O on the N site in Na3UN3 (I4/mcm, #140) was studied in ML-DD-RSH-CAM (remark: further charges may be stable), where its E(+1/0) - E_VBM equals 1.73 eV.
Within ML-r²SCAN+rVV10, Ce(111) deposited on N-ended TaN(10−12) (tungsten carbide type) (remark: this method failed a lab check) is found to have an ideal work of separation of 3.39 J/m^2.
Tc3Pt on amorphous HfO2 was studied in ML-r²SCAN (remark: a learned potential made the glass; this method failed a lab check), where its effective gate work function φm,eff equals 4.30 eV.
Within ML-HSE06 + spin-orbit coupling, the InAsP (P content 68.75%)/In0.75Al0.25As0.75Sb0.25 heterojunction, coherently strained to (001)-oriented In0.5Ga0.5As (remark: this method failed a lab check) is found to have a valence-band offset (first layer minus the second layer) of -0.54 eV.
Within ML-r²SCAN, a-Si–Ti–Al–O (16.6 at.% Si, 13.6 at.% Ti, 3.7 at.% Al and 66 at.% O) (remark: a learned potential made the glass) is found to have a formation energy per atom of -2.96 eV/atom.
Within ML-RPBE, the (101) facet of TlCu16B15S32 (P-4, #81) is found to have a RPBE adsorption energy of S of 0.29 eV.
a-GeTeSe (atomic ratio Ge:Te:Se = 18:30:52) was studied in an ML model of a learned potential, where its mass density ρm equals 4.56 g/cm³.
Within ML-r²SCAN, Ti3VRu2 (P4/mmm, #123) is found to have a modulus of elasticity in shear of 93 GPa.